{"formula": "tetragonal In2MgSiAs4(110)", "sg": "I-42m", "xc": "ML-r²SCAN", "ionization potential [eV]": 5.37}
{"formula": "rhombohedral Ta2InSr4TlO12(0001)", "sg": "R-3", "xc": "ML-r²SCAN", "ionization potential [eV]": 4.82}
{"formula": "tetragonal barium chromium selenide BaCrSe2(001)", "sg": "P4/nmm", "xc": "ML-r2SCAN+rVV10", "ionization potential [eV]": 3.74}
{"formula": "monoclinic hafnium tin oxide HfSn3O8(320)", "sg": "P2/m", "xc": "ML-r2SCAN+U", "ionization potential [eV]": 7.65}
{"formula": "triclinic lithium aluminum silver sulfide Li3Al6Ag5S13(101)", "sg": "P1", "xc": "ML-r²SCAN", "ionization potential [eV]": 5.78}
{"formula": "cubic lanthanum gallium chromium oxide La3Ga3Cr2O12(110)", "sg": "Ia-3d", "xc": "ML-r²SCAN", "ionization potential [eV]": 4.52}
{"formula": "tetragonal Ba4Sb2Te(001)", "sg": "I4/mmm", "xc": "ML-r²SCAN", "ionization potential [eV]": 3.28}
{"formula": "CaMgTe2", "sg": "I-42d", "case": "(100) surface", "xc": "ML-r2SCAN+rVV10", "ionization potential [eV]": 5.81}
{"formula": "monoclinic strontium tungsten oxide SrW3O10(011)", "sg": "P2_1/c", "xc": "ML-r²SCAN", "ionization potential [eV]": 7.71}
{"formula": "trigonal nickel manganese oxide Ni8MnO9(0001)", "sg": "P-31m", "xc": "ML-r2SCAN+U", "ionization potential [eV]": 4.23}
{"formula": "ZnSnTeO6", "sg": "P42nm", "case": "(110) surface", "xc": "ML-r²SCAN", "ionization potential [eV]": 7.59}
{"formula": "monoclinic magnesium beryllium rhodium oxide Mg3Be3RhO9(001)", "sg": "P2_1", "xc": "ML-r²SCAN", "ionization potential [eV]": 6.42}
{"formula": "cubic Ba2GdSbO6(210)", "sg": "Fm-3m", "xc": "ML-r²SCAN", "ionization potential [eV]": 4.36}
{"formula": "Na6Ba2SrTe6", "sg": "R-3", "case": "(11-23) surface", "xc": "ML-r²SCAN", "ionization potential [eV]": 4.59}
{"formula": "MnF2", "sg": "P212121", "case": "(101) surface", "xc": "ML-r2SCAN+D4", "ionization potential [eV]": 5.76}
{"formula": "Rb2AgCl3", "sg": "Pnma", "case": "(100) surface", "xc": "ML-r2SCAN+rVV10", "ionization potential [eV]": 5.23}